orthorhombic YRhAl (space group Pnma) / ML-r²SCAN / vibrational Helmholtz free energy at 1000 K -392 meV atom⁻¹
Cu2Pd2Sn (space group P-3m1) / ML-r²SCAN / cohesive energy E$_c$ including the spin-orbit interaction 4.04 eV/atom
monoclinic C$_8$H$_4$ClN$_2$OTl (space group P2$_1$/c) / ML-r2SCAN with spin–orbit coupling / k-linear conduction-band spin-splitting coefficient 0.0000 eV Å
cubic Ba$_3$Y$_5$Zn$_8$Rh$_6$ (space group Fd-3m) / ML-r²SCAN / α$_s$ (opaque sample) 41.3 %
Nb3PdIr2 (space group P4/mmm) / ML-r²SCAN / hydrostatic bulk modulus 247 GPa
Nb$_2$AlC/gallium nitride (000-1) Schottky contact / ML-r2SCAN with HSE06 band edges (remark: this method failed a lab check) / p-type barrier height 2.71 eV
tetragonal Sc$_2$Mg$_2$Sb$_2$N (space group I4/mmm) / ML-r²SCAN / Fermi-level density of states 0.365 per eV per atom
triclinic C$_5$H$_4$SrN$_2$O$_5$ (space group P-1) / ML-r2SCAN with spin–orbit coupling / k-linear conduction-band spin-splitting coefficient 0.0000 eV Å